Li4Y3PS8 [R-3m, #166] / ML-r²SCAN / effective mass of electrons in the (001) plane 0.51 m_e
SrZnO2 [I-42d, #122] / ML-r²SCAN / effective mass of electrons in the (001) plane 0.36 m_e